Machine-learning estimates, not calculations

Pa-3 PdSb2(100) on Fm-3m NiSi2(111) was studied in ML-predicted r2SCAN+rVV10, where its work of separation equals 1.32 J/m².
Pm-3m TiRe(100)/Pm-3m RuAl(110) was studied in ML-predicted r2SCAN+rVV10, where its work of separation equals 4.94 J/m².
P63/mmc Dy(10-10)/I41/a BaWO4(001) was studied in ML-predicted r2SCAN+rVV10 (remark: this method failed a lab check: work of separation), where its work of separation equals 1.31 J/m².
Cmcm BaPd(010) on R-3m RbNdSe2(10-14) was studied in ML-predicted r2SCAN+rVV10 (remark: this method failed a lab check: work of separation), where its work of separation equals 0.75 J/m².
Within ML-predicted r2SCAN+rVV10, Pnma IrSi(101)/Fm-3m HfN(100) is found to have a work of separation of 2.79 J/m².
R-3m Bi(0001)/R-3m KLaTe2(10-11) was studied in ML-predicted r2SCAN+rVV10 (remark: this method failed a lab check: work of separation), where its work of separation equals 0.29 J/m².
I41/amd MoB(001)/P6/mmm AlB2(10-12) was studied in ML-predicted r2SCAN+rVV10, where its work of separation equals 3.73 J/m².
P-43n Ag3PO4(110)/F-43m GaSb(110) was studied in ML-predicted r2SCAN+rVV10, where its work of separation equals 0.96 J/m².
P6/mmm MgB2(10-10) on I41/a ZrGeO4(112) was studied in ML-predicted r2SCAN+rVV10 (remark: this method failed a lab check: work of separation), where its work of separation equals 2.79 J/m².
Within ML-predicted r2SCAN+rVV10, Pm-3m NdHg(100)/I-42m Cu2HgSiTe4(001) (remark: this method failed a lab check: work of separation) is found to have a work of separation of 2.37 J/m².
Within ML-predicted r2SCAN+rVV10, the CuPd(110)/Mo-terminated MoB2(0001) interface (remark: this method has passed no lab check, and failed one on pairs that react) is found to have a work of separation of 4.28 J/m².
Within ML-predicted r2SCAN+rVV10, Imm2 Cu2SnTe3(010)/R-3m RbTmS2(10-14) (remark: this method failed a lab check: work of separation) is found to have a work of separation of 0.44 J/m².
Fd-3m Fe3O4(111) on R-3 CaPtF6(01-12) was studied in ML-predicted r2SCAN+rVV10 (remark: this method failed a lab check: work of separation), where its work of separation equals 2.94 J/m².
Within ML-predicted r2SCAN+rVV10, P4/nmm PaAs2(001)/P3121 Te(10-10) (remark: this method failed a lab check: work of separation) is found to have a work of separation of 0.59 J/m².
Pmmn Cu3Al(100)/Pm-3m AuZn(110) was studied in ML-predicted r2SCAN+rVV10, where its work of separation equals 2.75 J/m².
Fm-3m Cu(100)/Cmcm CaTi2O4(021) was studied in ML-predicted r2SCAN+rVV10, where its work of separation equals 2.57 J/m².